crystal, symmetry, case, method, result
In5CoPb3Se4S8, No. 82, -, ML-r2SCAN+rVV10, direction-averaged phonon thermal conductivity of the isotopically pure crystal at 300 K from the Boltzmann transport equation with r2SCAN 0.5 W/m-K
SrMg3Cd4Si8As16, No. 12, for T = 300 K, ML-r2SCAN, lattice thermal conductivity without isotope scattering 1.6 W/m-K
Hf12O23, No. 5, -, ML-r2SCAN, direction-averaged phonon thermal conductivity of the isotopically pure crystal at 300 K from the Boltzmann transport equation with r2SCAN 5 W/m-K
DyBr2F, C2/c, at 300 K, ML-r2SCAN, lattice thermal conductivity without isotope scattering 1.6 W/m-K
GdIrH6, No. 78, -, ML-r2SCAN, direction-averaged phonon thermal conductivity of the isotopically pure crystal at 300 K from the Boltzmann transport equation with r2SCAN 7 W/m-K
SrAg2Te2, No. 164, for T = 300 K, ML-r2SCAN+rVV10, lattice thermal conductivity without isotope scattering 0.7 W/m-K
BaBeB4O8, No. 4, -, ML-r2SCAN, direction-averaged phonon thermal conductivity of the isotopically pure crystal at 300 K from the Boltzmann transport equation with r2SCAN 10 W/m-K
Cs4GeS4, No. 137, temperature: 300, ML-r2SCAN+rVV10, direction-averaged phonon thermal conductivity of the isotopically pure crystal at 300 K from the Boltzmann transport equation with r2SCAN 0.5 W/m-K
Pb3(AsO4)Br3, No. 160, for T = 300 K, ML-r2SCAN+rVV10, lattice thermal conductivity without isotope scattering 0.5 W/m-K
SrGeTe3, No. 19, for T = 300 K, ML-r2SCAN, lattice thermal conductivity without isotope scattering 0.4 W/m-K
Cs2Pt3SeS3, No. 5, for T = 300 K, ML-r2SCAN+rVV10, lattice thermal conductivity without isotope scattering 1.9 W/m-K
Hf2SiO6, No. 136, temperature: 300, ML-r2SCAN, direction-averaged phonon thermal conductivity of the isotopically pure crystal at 300 K from the Boltzmann transport equation with r2SCAN 10 W/m-K
TmIr2O4Br, No. 123, for T = 300 K, ML-r2SCAN, lattice thermal conductivity without isotope scattering 15 W/m-K
BaSr2Sb2, P-3m1, -, ML-r2SCAN+rVV10, direction-averaged phonon thermal conductivity of the isotopically pure crystal at 300 K from the Boltzmann transport equation with r2SCAN 1.9 W/m-K
ordered CuIn0.5Ga0.5Se2, No. 31, -, ML-r2SCAN+rVV10, direction-averaged phonon thermal conductivity of the isotopically pure crystal at 300 K from the Boltzmann transport equation with r2SCAN 5 W/m-K
Cs2MnSe2, Ibam, at 300 K, ML-r2SCAN+rVV10, lattice thermal conductivity without isotope scattering 0.8 W/m-K